crystal & method & remark & predicted E$_g$ (Tauc) [eV] \\
\hline
non-crystalline (Nb$_2$O$_5$)$_{0.449}$(GeO$_2$)$_{0.464}$(TiO$_2$)$_{0.087}$ & ML-r²SCAN with HSE06's shift & a learned potential made the glass; this method failed a lab check & 4.4 \\
amorphous Sn72In24Ga4 oxide & ML-r²SCAN with HSE06's shift & a learned potential made the glass; this method failed a lab check & 2.2 \\
amorphous Si53Lu35Nb12 oxynitride with 26% N & ML-r²SCAN with HSE06's shift & a learned potential made the glass; this method failed a lab check & 3.8 \\
amorphous Hf68Ti16Mo12Ta4 oxide & ML-r²SCAN with HSE06's shift & a learned potential made the glass; this method failed a lab check & 4.0 \\
amorphous Al50Hf34Si16 oxynitride with 45% N & ML-r²SCAN with HSE06's shift & a learned potential made the glass; this method failed a lab check & 4.0 \\
non-crystalline Ge$_4$Te$_{52}$Se$_{44}$ (at.%) & ML-r²SCAN with HSE06's shift & a learned potential made the glass; this method failed a lab check & 0.7 \\
non-crystalline La$_{0.6}$Al$_{0.29}$Sr$_{0.11}$O$_{1.124}$N$_{0.214}$ & ML-r²SCAN with HSE06's shift & a learned potential made the glass; this method failed a lab check & 3.6 \\
non-crystalline (HfO$_2$)$_{0.78}$(TiO$_2$)$_{0.22}$ & ML-r²SCAN with HSE06's shift & a learned potential made the glass; this method failed a lab check & 4.3 \\